Formula & Space group & System & Functional & Remark & Result \\
\hline
amorphous SiO$_2$–HfO$_2$ dielectric stack incorporating a layer of Cs–W–O with cation fractions of 50% Cs and 50% W & - & - & ML-r²SCAN & a learned potential made the glass; this method failed a lab check; the HfO2 is largely crystalline & threshold shift -1.230 V \\
Ta$_3$B$_4$ deposited on Si(111), with H segregation & - & - & ML-r2SCAN with HSE06 band edges & this method failed a lab check & electron barrier 0.53 eV \\
MgHgSnSiAs$_4$ & I-4, #82 & - & ML-HSE & - & estimated band gap 0.91 eV \\
In$_3$Ga$_2$S$_6$ & P2$_1$/m, #11 & - & ML-r2SCAN+rVV10 & - & hole mass 1.35 m_e \\
glassy GaGeSeS (atomic ratio Ga:Ge:Se:S = 19:19:19:43) & - & - & ML-r2SCAN+D3 & a learned potential made the glass & estimated gap without tail states 2.04 eV \\
Pt & Fm-3m & dilute Fe solute & ML-r²SCAN & - & heat of solution from its element -1.36 eV \\
amorphous SiO$_2$–HfO$_2$ dielectric stack incorporating a layer of Dy–Sn–O with cation fractions of 50% Dy and 50% Sn & - & - & ML-r²SCAN & a learned potential made the glass; this method failed a lab check; the HfO2 is largely crystalline & threshold shift -0.201 V \\
LuCs$_2$O$_4$ & I4$_1$/a, #88 & pair of Cs_Lu and Lu_Cs antisite defects, charge: 0 & ML-r²SCAN & - & energy to exchange two nearby atoms 2.74 eV \\
SrGeO$_3$/NaTaO$_3$ heterostructure, (001) orientation, at the in-plane lattice constant of AgNbO$_3$ & - & - & an ML model of a dielectric-dependent hybrid with spin–orbit coupling & this method failed a lab check & electron barrier from the first layer into the second 1.71 eV \\
Gd$_2$YAl$_3$O$_9$ & Pm, #6 & (001) facet, from the bulk band edges & ML-r²SCAN & - & ionization energy 6.45 eV \\
MnB$_2$Cu$_3$ & Fd-3m, #227 & - & ML-r²SCAN & - & shear modulus 78 GPa \\
amorphous Mg49In30Ge21 oxide & - & - & ML-r2SCAN+rVV10 & a learned potential made the glass & density 4.79 g/cm³ \\
Ca0.5Pb0.5HfO3/SrZr0.75Hf0.25O3 on BaZr0.25Ti0.75O3(001) & - & - & an ML model of a dielectric-dependent hybrid with spin–orbit coupling & this method failed a lab check & electron barrier from the first layer into the second 0.11 eV \\
Ta$_8$Cu$_7$Ni$_8$RuPt$_8$ & I-4m2, #119 & - & ML-r²SCAN & - & shear modulus 88 GPa \\
Sr$_3$In$_2$O$_6$ & I4/mmm, #139 & - & ML-r²SCAN & without LO-TO splitting & highest zone-center phonon 626 cm⁻¹ \\
orthorhombic Ag$_2$GeS$_3$(100) contacted by cubic ZrRh$_3$(100) & - & - & ML-r2SCAN+rVV10 with HSE06 band edges & this method failed a lab check & electron barrier 0.57 eV \\